These notes report only estimates from a machine-learned model of what the named methods would give, not calculations or measurements. Some random noise has been added.

Property: association energy for neutral pair from neutral constituents (energy released on pairing); system: Fe_i–Ca_Ga in GaN (gallium nitride); ML-predicted HSE06 value: 3.6 eV.
Modelling the vacancy-P pair (V_{Ga}–P_{O}) in IGZO (P2/m, monoclinic, ordered mixed crystal) with ML-predicted HSE06, one finds that the binding energy (neutral defects, energy released on pairing) is 6.9 eV.
The ML-predicted r²SCAN prediction for the separation energy per unit area (after relaxation, impurity kept on the side that minimizes the energy) of the CuAu (101)/SnO2 (101) interface after the addition of H at 0.30 monolayer coverage (remark: not checked against measurements) is 0.5 J/m^2.
The ML-predicted HSE06 prediction for the pairing energy (positive if bound) for neutral pair from neutral constituents of interstitial H next to interstitial Hf in α-quartz SiO2 (P3221) is 2.7 eV.
The interfacial dopant segregation energy that ML-predicted r²SCAN assigns to the C_i defect at the interface that Si (111) forms with La4Rh3 (relaxed from COD 1541074) (remark: an idealized interface) is about -2.33 eV.
If ML-predicted r2SCAN+rVV10 is used for the interface between Zn (0001) and W-terminated WC (0001) containing 2.0e14 atoms/cm² of Al (remark: this method has passed no lab check, and failed one on pairs that react), the resulting impurity-modified work of separation is 3.0 J/m^2.
As for a defect pair of lithium at the germanium position and bromine at the germanium position in zinc blende Si₀.₅Ge₀.₅ (modeled as an ordered alloy), the E_b for neutral pair from neutral constituents (> 0 is attractive) with ML-predicted HSE06 comes out at 3.4 eV.
ML-predicted r²SCAN predicts the best-site segregation energy for RhSi (FeSi type) on Ge (001) with an extra Fe atom between lattice sites at the interface (remark: an idealized interface) to be about -2.2 eV.
Within ML-predicted r²SCAN, the dopant segregation energy (positive if the dopant prefers the semiconductor interior to every interface site) for Al on a host lattice site sitting between the RhGe (MnP type) film and the SiGe (110) surface (remark: an idealized interface) comes to -1.42 eV.
Q: What is the ML-predicted r²SCAN relaxed film-substrate work of separation for the Bi (0001)/Pd2Si (0001) stack with O at 2.22 monolayer coverage between the layers (remark: not checked against measurements)? A: 0.4 J/m^2.
ML-predicted r²SCAN dopant segregation energy (positive if the dopant prefers the semiconductor interior to every interface site) for substitutional Mg on the Si site at the buried interface of Zr5Ge3-covered Si (111) (remark: an idealized interface): about -2.1 eV.
Question: For an interstitial Ti atom where amorphous Ba0.8La0.2O1.1 meets Si (001) (remark: an idealized interface; a learned potential made the glass), what is the segregation energy (best interface site versus semiconductor bulk, negative values favour pile-up) in ML-predicted r²SCAN? Answer: -0.4 eV.
For V-terminated VB2 (0001) coated with Bi (0001), with a sheet density of 5.7e14 Mn atoms per cm² at the boundary (remark: this method has passed no lab check, and failed one on pairs that react), we find the ML-predicted r2SCAN+rVV10 relaxed interfacial work of separation to be 2.1 J/m^2.
The ML-predicted HSE06 data give the trapping energy (energy released when the neutral cluster binds one more neutral interstitial) for a monovacancy with four Sn substituted in its first shell in diamond-cubic Ge (Fd-3m) after capturing the Al interstitial as 3.4 eV.
For Bi (0001) deposited over C at 12.9 atoms per nm² on Nb2O5 (111) (remark: not checked against measurements), the impurity-modified work of separation expected from ML-predicted r²SCAN is 0.02 J/m^2.
As for Pd (001) on RuO2 (110) with a sheet density of 1.3e15 F atoms per cm² between them (remark: this method has passed no lab check, and failed one on pairs that react), the interfacial work of separation (both surfaces relaxed, impurity retained by the one that binds it more strongly) with ML-predicted r2SCAN+rVV10 comes out at 1.2 J/m^2.
